Values estimated by a neural network for possibly hypothetical materials (not first-principles results).

At the ML model of a dielectric-dependent hybrid with spin–orbit coupling level, the AgNbO3/PbTiO3 heterojunction grown on KTa0.5Sb0.5O3(001) (remark: this method failed a lab check) shows a barrier height for holes going from AgNbO3 to PbTiO3 of -0.30 eV.

At the ML model of a dielectric-dependent hybrid with spin–orbit coupling level, the Ba0.5Pb0.5Hf0.75Ti0.25O3/AgNbO3 heterojunction grown on LaScO3(001) (remark: this method failed a lab check) shows a barrier height for holes going from Ba0.5Pb0.5Hf0.75Ti0.25O3 to AgNbO3 of -0.22 eV.